amorphous Mg35Al34Hf17Si14 oxide; ML-r2SCAN+rVV10 (remark: a learned potential made the glass); formation energy -3.21 eV/atom
tetragonal NiAl2S4 (space group P4122, no. 91); ML-r2SCAN; bulk modulus 99 GPa
Hg0.3125Mg0.6875Se0.1875Te0.8125/HgCdTe (Hg content 37.5%) interface, strained to Hg0.625Zn0.375Te (110); ML-HSE06+SOC (remark: this method failed a lab check); electron barrier from the first layer into the second -0.36 eV
30.5In2O3–31.2HfO2–27SnO2–11.3Al2O3 glass (mol%); ML-r2SCAN+rVV10 (remark: a learned potential made the glass); Young's modulus 124 GPa